Estimated by a model fitted to DFT

Task: estimate the estimated r2SCAN+rVV10 result for vanadium monoboride (010) [Cmcm] on an indium monosulfide (010) [Pnnm] substrate (remark: this method failed a lab check: work of separation).
Answer: work of separation W_sep 3.1 J m⁻²